{"compound": "Dy0.8Mg0.2O1.4 in contact with gallium antimonide", "method": "ML-r2SCAN with hybrid band edges", "remark": "a learned potential made the glass; this method failed a lab check; 4f levels left out", "conduction band discontinuity ΔEc (positive if higher in Dy0.8Mg0.2O1.4) [eV]": 2.0}
{"compound": "Sc2GeAs", "space_group": "I41/amd", "method": "ML-r²SCAN", "shear modulus [GPa]": 43}
{"compound": "Hf2N (dihafnium nitride)", "space_group": "I4/mcm", "method": "ML-PBEsol with spin–orbit coupling", "resistivity ρ at 300 K [μΩ cm]": 32}
{"compound": "Sm4Re3Al5", "space_group": "Amm2", "method": "ML-r²SCAN", "ωp [eV]": 2.1}
{"compound": "amorphous B74Si17O9 at 2.712 g/cm³", "method": "ML-r2SCAN+rVV10", "remark": "a learned potential made the glass", "elastic modulus [GPa]": 296}
{"compound": "Sr3CaPo4", "space_group": "Cmmm", "method": "ML-HSE06", "predicted band gap [eV]": 2.1}
{"compound": "BaGe0.5Ti0.5O3/strontium titanate interface on a (001) KTaO3 substrate", "method": "an ML model of a dielectric-dependent hybrid with spin–orbit coupling", "remark": "this method failed a lab check", "conduction band discontinuity ΔEc (positive if higher in SrTiO3) [eV]": -0.7}
{"compound": "Sn(SO4)2 (tin(IV) sulfate)", "space_group": "P-3", "method": "ML-r²SCAN", "remark": "without LO-TO splitting", "highest phonon wavenumber at q = 0 (without LO–TO splitting) [cm-1]": 1354}
{"compound": "ordered Hf1.5Ti1.5Ge2C (11-20)", "space_group": "P-31m", "method": "ML-r2SCAN+rVV10", "surface formation energy [J/m^2]": 2.1}
{"compound": "K2HfCl2F4", "space_group": "C2/m", "method": "ML-HSE06", "predicted band gap [eV]": 7.2}
{"compound": "Zn5O4S", "space_group": "Imm2", "system": "F-for-O substitution (F_{O}), at the chemical potential limit most favorable to the defect", "method": "ML-r2SCAN+rVV10 with HSE06 band edges", "remark": "further charges may be stable", "formation energy with the Fermi level at midgap [eV]": -0.4}
{"compound": "Ca2Ga3Ni6Sn4P8Pd2", "space_group": "P4mm", "method": "ML-HSE06", "predicted band gap [eV]": 0.0}
{"compound": "FeRhIr2", "space_group": "P312", "system": "(0001) surface", "method": "an ML model of the study of adsorption in HSE06 (starting from r2SCAN's structures)", "energy of adsorption of OH from the Heyd–Scuseria–Ernzerhof (HSE06) functional [eV]": 0.2}
{"compound": "Ti5Re4Sb", "space_group": "P4/m", "method": "ML-r²SCAN", "K0 [GPa]": 209}
{"compound": "germanium selenide (001) [Pnma]/calcium fluoride (111) [Fm-3m] junction", "method": "ML-r2SCAN+rVV10 with HSE06 band edges", "valence band discontinuity ΔEv (positive if higher in GeSe) [eV]": 4.8}
{"compound": "NaMoO4F", "space_group": "C2/m", "method": "ML-r²SCAN", "electron effective mass [m_e]": 10}
{"compound": "Y6OsI10 (100)", "space_group": "P-1", "system": "from the bulk band edges", "method": "ML-HSE06", "VBM depth below vacuum [eV]": 4.4}
{"compound": "amorphous Te-Si (32 at.% Si, balance Te)", "method": "ML-HSE06", "remark": "a learned potential made the glass", "predicted gap without tail states [eV]": 1.8}
{"compound": "CaMgGe", "space_group": "Pnma", "system": "Al on Mg's site", "method": "ML-r2SCAN with HSE06 band edges", "remark": "further charges may be stable", "(+/0) thermodynamic transition level above the valence band edge [eV]": 0.3}
{"compound": "iridium(001) coating on Ca-terminated calcium stannate (010)", "method": "ML-r2SCAN+rVV10 with HSE06 band edges", "n-type Schottky barrier height [eV]": 0.9}
{"compound": "In2TaSe4 (001)", "space_group": "I4/mmm", "method": "ML-r2SCAN+rVV10", "electron work function [eV]": 4.3}
{"compound": "ZrInP2Pd5", "space_group": "P4/mmm", "method": "ML-r²SCAN", "shear modulus [GPa]": 49}
{"compound": "PaS2Cl", "space_group": "Pmmn", "method": "ML-r2SCAN+rVV10", "electron effective mass [m_e]": 6}
{"compound": "Tl2Ag2TiSe4", "space_group": "C222", "method": "ML-r2SCAN+rVV10", "K0 [GPa]": 32}